Surrogate-model predictions

Within ML-estimated r2SCAN, vacancy-mediated Ni_Si (V_Si partner), q = 0 in SiC (3C) is found to have a rate-limiting migration barrier of 4.58 eV.